Approximate values: calculated results with some random noise added.

Within the approximate r²SCAN (VASP, unrelaxed, k points: 2) approximation, the electron Schottky barrier shift Δφ_Bn for the As-on-Si substitution with 1 Ti, 2 Ge and 2 Si neighbours at the a-Ti₀.₆₂(Si,Ge)0.38-on-Si₀.₅Ge₀.₅ contact (layer 2, site 3, sample 2) takes the value -0.32 eV.
For the electron Schottky barrier shift Δφ_Bn for Sb for Ge in the film (site 4, with 1 Ti, 3 Ge and 1 Si as neighbours) at a contact of amorphous Ti0.50(Si,Ge)0.50 on Si0.5Ge0.5, wide sample 8, the approximate r²SCAN (VASP, relaxed, force limit: 0.01, spin orbit: False) value is about -0.04 eV.
If you need the electron Schottky barrier shift Δφ_Bn for the In-on-Si substitution with 1 Ti, 1 Ge and 3 Si neighbours at the a-Ti₀.₅₀(Si,Ge)0.50-on-Si₀.₅Ge₀.₅ contact (layer 1, site 1, sample 17), approximate HSE06 + SOC gives 0.1 eV.
The approximate r²SCAN (VASP, relaxed) value of the electron Schottky barrier shift Δφ_Bn for Sb substituting for Ge in plane 4 (site 1, 4 Ge neighbors) at the a-Ti₀.₅₀Ge₀.₅₀/Ge interface, sample 2 is -0.63 eV.
According to approximate r²SCAN (VASP, relaxed, spin orbit: False), the electron Schottky barrier shift Δφ_Bn for In substituting for Si in plane 4 (site 1, 4 Si neighbors) at the a-Pt₀.₅₀Si₀.₅₀/Si interface, sample 3 equals about 0.30 eV.
The electron Schottky barrier shift Δφ_Bn that approximate r²SCAN (Ansatz, unrelaxed) assigns to substitutional Sb on Si site 1 (3 Ge and 1 Si neighbors) in layer 1 of the a-Ti₀.₅₀(Si,Ge)0.50/Si₀.₅Ge₀.₅ interface (sample 15) is -0.5 eV.
Question: For Se for Ge in the film (site 2, with 2 Ni and 3 Ge as neighbours) at a contact of amorphous Ni0.50Ge0.50 on Ge, sample 3, what is the electron Schottky barrier shift Δφ_Bn in approximate r²SCAN (Ansatz, on VASP's structure, cutoff ev: 520)? Answer: -0.13 eV.
In the approximate HSE06 + SOC description of As for Ge in the film (site 6, with 5 Ti and 2 Si as neighbours) at a contact of amorphous Ti0.50(Si,Ge)0.50 on Si0.5Ge0.5, sample 6, the electron Schottky barrier shift Δφ_Bn is about 0.0 eV.
Question: For In for Si in plane 2 (site 1, with 4 Si as neighbours) at a contact of amorphous Ti0.50Si0.50 on Si, sample 1, what is the electron Schottky barrier shift Δφ_Bn in approximate r²SCAN (VASP, relaxed, spin orbit: False)? Answer: about 0.3 eV.
The electron Schottky barrier shift Δφ_Bn for C for Ge in plane 2 (site 5, with 3 Ge and 1 Si as neighbours) at a contact of amorphous Ti0.50(Si,Ge)0.50 on Si0.5Ge0.5, wide sample 9, according to approximate r²SCAN (VASP, relaxed, k points: 3), is about -0.01 eV.
We consider an atom of sulfur inserted among 1 Ti, 3 Ge and 2 Si neighbours in a void of the amorphous Ti₀.₅₀(Si,Ge)0.50 contact film on Si₀.₅Ge₀.₅ (sample no. 3, site no. 1), for which the approximate r²SCAN (Ansatz, on VASP's structure, k points: 4) electron Schottky barrier shift Δφ_Bn is 0.0 eV.
The approximate HSE06 (Ansatz, unrelaxed) result for the electron Schottky barrier shift Δφ_Bn of P for Si in plane 5 (site 1, with 1 Ge and 3 Si as neighbours) at a contact of amorphous Ti0.33(Si,Ge)0.67 on Si0.5Ge0.5, sample 4 is about -1.11 eV.
Within approximate r²SCAN (VASP, relaxed), the electron Schottky barrier shift Δφ_Bn for substitutional P on Si site 1 (2 Ge and 2 Si neighbors) in layer 3 of the a-Ti₀.₅₀(Si,Ge)0.50/Si₀.₅Ge₀.₅ interface (sample 1) comes to -0.53 eV.
Based on approximate HSE06 + SOC, the electron Schottky barrier shift Δφ_Bn for Se for Si in plane 3 (site 2, with 4 Si as neighbours) at a contact of amorphous Ti0.50Si0.50 on Si, sample 21 is estimated at about -0.64 eV.
This section concerns an atom of phosphorus inserted among 1 Ti, 3 Ge and 3 Si neighbours in a void of the amorphous Ti₀.₃₃(Si,Ge)0.67 contact film on Si₀.₅Ge₀.₅ (sample no. 4, site no. 2), whose electron Schottky barrier shift Δφ_Bn in approximate HSE06 + SOC is -0.05 eV.
